Machine-learning estimates (not simulated directly):

ML-DFT (r2SCAN) run on Mg16SiAl12 in Cm finished: resistivity times mean free path along worst axis = 23 ×10⁻¹⁶ Ω m²
ML-DFT (r2SCAN) run on Mg₁₂Mn₂Al₂Cu₃Rh₆Au₁₅ in R3 finished: resistivity times mean free path along worst axis = 21 ×10⁻¹⁶ Ω m²
ML-DFT (r2SCAN) run on CuSbS in Pnma finished: resistivity times mean free path along worst axis = 790 ×10⁻¹⁶ Ω m²
ML-DFT (r2SCAN) run on Na₃Sr₃Zn in Imm2 finished: resistivity times mean free path along worst axis = 32 ×10⁻¹⁶ Ω m²